## Zn$_{3}$SiO (Imma, #74)
ML-r2SCAN+rVV10 results
remark: without LO-TO splitting
top optical phonon: 516 cm-1

## Pd$_{2}$HfO$_{4}$ (I4$_{1}$/a, #88)
ML-r2SCAN results
energy of formation: -1.87 eV/atom